These calculated values have been blurred a little, so none is exact

When the interstitial O atom in charge state 0 in 4H-SiC is calculated with approximate HSE06, the migration enthalpy (within the (0 0 1) plane) is 3.21 eV.